Rough figures, taken from calculations and perturbed at random

Q: What does approximate HSE06 give for the Zr_Hf-H_i complex in monoclinic HfO2 in P21/c?
A: The reaction energy gain for Zr_Hf(0) + H_i(+1) → Zr_Hf–H_i(+1) is -0.14 eV.